# A fitted model's guesses (not calculations)

[ML-r2SCAN+rVV10] Sn3O5Te (space group P-1, triclinic): formation energy per atom = -1.54 eV/atom
[ML-DFT-r2SCAN] Si3O3P2(110) slab (space group Cmc21, orthorhombic): surface energy per unit area = 0.91 J/m2
[ML-DFT-r2SCAN] Sr2Mg2SbAsO (space group I4mm): εs = 17.2
[ML-r2SCAN+U] Mg2Mn3Nb(AsO4)6 (space group P1, triclinic): electron band mass = 2.8 m0
[ML-r2SCAN+rVV10 with HSE06 band edges] hexagonal AcCl3(10-11) deposited on tetragonal AlInP2(100) [zincblende (110)]: valence-band offset (film minus the substrate) = -3.04 eV
[ML-r2SCAN+rVV10 with HSE06 band edges] TiAl(101) on GeO2(0001) (quartz type): Schottky barrier height for electrons = 0.61 eV
[ML-r2SCAN with HSE06's shift] amorphous Al-Y-Hf-O-N (cation ratio Al:Y:Hf = 66:24:10, N/(N+O) = 0.24) (remark: a learned potential made the glass; this method failed a lab check): estimated optical band gap (Tauc) = 4.46 eV
[ML-DFT-r2SCAN] Sr2(S2)(SH)2 (space group C2/m): K0 = 26.4 GPa